Values estimated by a neural network for known or invented materials (not first-principles results):

With ML-r²SCAN, we obtain for Zr3Tl deposited on a-Al2O3 (remark: a learned potential made the glass) an unrelaxed W_sep of 1.8 J/m².